These calculated values have been blurred a little, so none is exact.

The approximate hybrid DFT (HSE06) result for the trap depth E_c − E_t (0/-) of a W–Sc defect pair (W_Hf–Sc_Hf) in monoclinic HfO2 (P2_1/c) is 2.21 eV.
Result for Mg migration by the vacancy mechanism in Cu (Fm-3m, fcc, on Cu's site, paired with a vacancy of Cu), approximate DFT (r2SCAN) level, binding energy between a solute atom and a vacancy (positive if favourable): about 0.20 eV.
For an Y–Ba defect pair (Y_Hf–Ba_Hf) in baddeleyite-type HfO2 (remark: Ba_Hf–Y_Hf(0) has rearranged away from the named sites; the host may rearrange around Ba_Hf–Y_Hf(0); the host may rearrange around Ba_Hf(+1); a lower state of Ba_Hf(+1) may be missing), the association energy for Ba_Hf^• + Y_Hf′ → (Ba_Hf–Y_Hf)^× (energy cost of separating the pair) at the approximate DFT (r2SCAN) level of theory is 0.53 eV.
Checked the approximate HSE06 + spin-orbit coupling CBM of Hg0.375Zn0.625Se relative to MgS0.875Se0.125 for MgS1−xSex (x = 0.125)/HgxZn1−xSe (x = 0.375) (substrate: ZnSe(001)) and got about -1.58 eV.
For a system consisting of a Ca–Be defect pair (Ca_Al–Be_Al) in 2H-AlN, the approximate PBE0 association energy for Be_Al′ + Ca_Al′ → (Be_Al–Ca_Al)′′ (energy cost of separating the pair) is -0.6 eV.
Checked the approximate r2SCAN (VASP, relaxed, spin orbit: False) change in electron Schottky barrier height for In substituting for Si in plane 3 (site 1, 4 Si neighbors) at the a-Ni0.50Si0.50/Si interface, sample 3 and got 0.1 eV.
At the approximate hybrid DFT (HSE06) level, the migration energy (E_m) for three-dimensional transport for Cr diffusing interstitially in Si (Fd-3m, diamond-cubic, +1 charge state, unpaired electrons: 5) is 0.8 eV.
We report the approximate DFT (r2SCAN) substitutional impurity energy in the bulk of the silicon, referenced to the principal interfacial site for P in place of Ge or Si at the interface of Si0.5Ge0.5 on Si(111) (1.95×10¹⁴ per cm²) (remark: the alloy is an ordered stand-in) as -0.05 eV.
We consider vacancy-assisted diffusion of substitutional Ru on Al sites in Al (Fm-3m, fcc), for which the approximate DFT (r2SCAN) migration energy (E_m) for three-dimensional transport is about 2.70 eV.
For cubic HfO2(110) with a B(11-20) overlayer, we find the approximate r2SCAN+rVV10 interfacial work of separation to be 3.0 J m⁻².
Note on an O–O defect pair (O_i–O_i) in m-HfO2 (remark: O_i–O_i(0) is lower with its parts further apart): association energy for neutral pair from neutral constituents (energy cost of separating the pair) with approximate hybrid DFT (HSE06) is about -0.2 eV.
We consider TaNi2 on CdS(0001) (remark: this method failed its lab check), for which the approximate r2SCAN with HSE06 band edges Schottky barrier Φ_p is 1.57 eV.
System: a C–C defect pair (C_Si–C_Si) in low quartz (SiO2) (remark: C_Si–C_Si(0) may not be converged); functional: approximate hybrid DFT (HSE06); association energy for neutral pair from neutral constituents (energy cost of separating the pair): about -0.22 eV.
The approximate r2SCAN+rVV10 with HSE06 band edges result for the CBM of BaSrTi2O6 relative to PtO2 of a BaSrTi2O6(100) [perovskite (110)]/PtO2(100) junction is about 0.0 eV.
This section concerns a vacancy–F defect pair (V_O–F_O) in B4 ZnO, whose association energy for F_O^• + V_O^•• → (F_O–V_O)^••• (energy cost of separating the pair) in approximate DFT (r2SCAN) is -0.9 eV.
Our approximate r2SCAN+rVV10 with HSE06 band edges estimate of the VBM of OsAs2 relative to MgB7 for an OsAs2(010)/MgB7(001) junction is 0.2 eV.
